Machine-learning estimates, not calculations

Q: What does surrogate HSE06 give for vanadium in an interstitial position complexed with F at the O position in low quartz (O2Si) (remark: shallow levels aren't counted)?
A: The transition level below conduction band (+3/+2) is 5.42 eV.

Task: estimate the surrogate r2SCAN result for Pt-site Se with an adjacent Pt vacancy in Pt (fcc).
Answer: migration barrier 0.93 eV

Task: estimate the estimated r2SCAN result for Te-site O with an adjacent Te vacancy carrying total charge +2 in zinc-blende CdTe.
Answer: migration enthalpy 1.27 eV

Q: What does estimated HSE06 give for one N atom in place of a host As atom in the first coordination shell of Te on the As sublattice in zinc-blende AlAs?
A: The pair binding energy (N_As(0) + Te_As(+1) → N_As–Te_As(+1)) is 0.13 eV.

Task: estimate the ML-estimated HSE06 result for the O_Ge-Li_i pair in diamond-cubic Ge (remark: shallow levels aren't counted).
Answer: E(0/-1) − E_VBM 0.45 eV

Q: What does ML-estimated HSE06 give for the nearest-neighbour pair of S at a site normally held by O and substitutional Si on the In site in bixbyite In2O3 (remark: shallow levels aren't counted)?
A: The transition level below conduction band (+7/+5) is 2.17 eV.

Task: estimate the ML-estimated HSE06 result for a complex of an extra K atom between lattice sites and one Y atom in place of a host Hf atom at nearest-neighbour separation in HfO2 [Pca21].
Answer: energy lowering upon pairing, Y_Hf(-1) + K_i(-1) → Y_Hf–K_i(-2) 0.16 eV

Q: What does estimated HSE06 give for a nearest-neighbor pair of oxygen in place of one gallium atom and fluorine on the oxygen site in β-Ga2O3 [C2/m]?
A: The binding energy (positive if they attract) (F_O(+1) + O_Ga(0) → F_O–O_Ga(+1)) is 1.06 eV.

Task: estimate the estimated HSE06 result for a nearest-neighbor pair of P at an O site and Br substituting for O in alpha-Al2O3 [R-3c] (remark: shallow levels aren't counted).
Answer: transition level above valence band (+6/+4) 0.36 eV

Q: What does ML-estimated HSE06 give for a nearest-neighbor pair of an extra, interstitial manganese atom and substitutional aluminum on the lanthanum sublattice in hexagonal La2O3 (remark: shallow levels aren't counted)?
A: The E_C − ε(+2/+1) is 2.5 eV.

Q: What does ML-estimated HSE06 give for interstitial H next to interstitial Ni in diamond cubic Si (remark: shallow levels aren't counted)?
A: The (+1/-1) level measured from the valence band maximum is 0.63 eV.

Q: What does ML-estimated HSE06 give for Zr atom at an interstitial site [+4] in Si2N2O [Cmc21] (orthorhombic)?
A: The hopping barrier for long-range diffusion is 1.54 eV.